# Values estimated by a neural network for known or invented materials

Zn5 Zr4 in I4/mmm was studied in ML-r2SCAN, where its formation energy equals -0.2 eV per atom.

B/Zn site exchange in B1 La1 O5 Tl2 Zn1 in Pc (charge: 0) was studied in ML-r2SCAN, where its energy to exchange two nearby atoms equals 1.0 eV.

Within ML-r²SCAN+rVV10 with HSE06 band edges, Al on Sn's site in ZrSnS3 in Pnma (remark: further charges may be stable) is found to have a transition level above valence band (0/-1) of 1.3 eV.

LSO in C2/c was studied in ML-r²SCAN, quasi-harmonic to first order, where its mean linear thermal expansion at 300 K by r2SCAN equals 5 10⁻⁶/K.

Within ML-r²SCAN+rVV10, VN(100)/single-layer MoS2 is found to have a unrelaxed work of separation of 0.7 J/m².

C14H26NiO6 in P-1 was studied in ML-r²SCAN+rVV10, where its estimated band gap equals 2.5 eV.

CuPd(110) on Ta2B(101) (CuAl2 structure) was studied in ML-r²SCAN+rVV10 (remark: this method failed a lab check), where its work of separation equals 4.4 J/m².

a-Al2O3 with a Sr3Fe metal gate, interfacial oxygen 7 nm⁻² was studied in ML-r2SCAN (remark: a learned potential made the glass; this method failed a lab check), where its effective work function equals 3.3 eV.

Within ML-r2SCAN, Cu4 Nb2 Pt18 Tb1 in R-3m is found to have a plasma frequency of 3.2 eV.

Within ML-RPBE, a (20-21)-oriented surface of Bi3 K1 N12 Si6 in P-62m is found to have an adsorption energy of CH3 by RPBE of -0.3 eV.

Within ML-r²SCAN with HSE06 band edges, a CoSn2 contact on SiGe(110) (remark: this method failed a lab check) is found to have an electron barrier of 0.8 eV.

amorphous P0.8Sc0.2O2.3 on monolayer MoS2 was studied in ML-r²SCAN with hybrid band edges (remark: a learned potential made the glass; this method failed a lab check), where its electron barrier equals 3.0 eV.

a-ZrO2 with a crystalline PtWC2 metal gate, interfacial oxygen 4.5 nm⁻² was studied in ML-r2SCAN (remark: a learned potential made the glass), where its unrelaxed work of separation equals 3.1 J/m².

Within ML-r²SCAN+U+rVV10, Mo1 O16 Sb7 in P-1 is found to have a formation energy of -1.6 eV per atom.

amorphous Si25Ga19Se56 was studied in ML-r²SCAN+rVV10 (remark: a learned potential made the glass), where its density equals 3.9 g/cm³.

Ge7 N7 Nb2 Ti2 Y12 in Cm was studied in ML-r2SCAN, where its estimated band gap equals 0.0 eV.

Ca1 O13 Sb3 Si2 Tl1 in P-31m (temperature: 300) was studied in ML-r²SCAN+rVV10, where its mean lattice thermal conductivity with one isotope of each element at 300 K by the Boltzmann equation in r2SCAN equals 9 W/(m K).

A (10-11)-oriented surface of Lu1 N2 Sc1 in R-3m (from the bulk band edges) was studied in ML-HSE06, where its ionization energy equals 3.3 eV.

Within ML-r²SCAN+rVV10, Bi2 Mg10 Se3 Te8 Tl4 in P1 is found to have an electron effective mass of 0.4 electron masses.

melt-quenched amorphous Mg59Si41 was studied in ML-r2SCAN (remark: a learned potential made the glass), where its formation energy equals 0.0 eV/atom.

β-Al1.5In0.25Ga0.25O3/β-AlGaO3 on β-Al1.5In0.25Ga0.25O3(001) was studied in an ML model of a dielectric-dependent hybrid with spin–orbit coupling (remark: this method failed a lab check), where its electron barrier from the first layer into the second equals 0.1 eV.

Within ML-r2SCAN, melt-quenched amorphous 72.2SiO2·18.3Na2O·9.5ZrO2 (remark: a learned potential made the glass) is found to have a static dielectric constant of 6.1.

C4 N3 Pt1 Te6 Y4 Zr10 in P-42m was studied in ML-r2SCAN, where its bulk modulus equals 123 GPa.

Cl8 Cs1 Ga2 Tl1 in R-3 was studied in ML-r²SCAN+rVV10, where its electron effective mass equals 0.8 electron masses.

monolayer WSSe (Se side down) on Fe(110) was studied in ML-r²SCAN+rVV10 with HSE06 band edges (remark: this method failed a lab check), where its electron barrier equals 0.9 eV.

Within ML-r²SCAN, quasi-harmonic to first order, Al1 Fe1 In4 Ni2 Rh8 in P4/mmm is found to have a mean linear thermal expansion at 300 K by r2SCAN of 10 10⁻⁶/K.

Ba1 Ca2 O7 Si2 in Pnma was studied in ML-r²SCAN, quasi-harmonic to first order, where its mean linear thermal expansion at 300 K by r2SCAN equals 12 10⁻⁶/K.

The (001) surface of InZrIr in P4/nmm was studied in ML-r2SCAN, where its work function equals 3.7 eV.

Cs2 Pd3 Se6 U1 in Fmmm was studied in ML-r²SCAN+rVV10, where its electron effective mass equals 1.3 electron masses.

Within ML-r2SCAN, Cu3CoTe8 in P2/m is found to have a bulk modulus of 55 GPa.

Pm-3m CuAu3(110) on R3m InGaZnO4(11-20) was studied in ML-r²SCAN+rVV10 with HSE06 band edges (remark: this method failed a lab check), where its electron barrier equals 0.4 eV.

A (11-1)-oriented surface of Cu2 H26 N4 O10 Sn14 in P-1 (from the bulk band edges) was studied in ML-HSE06, where its ionization energy equals 4.9 eV.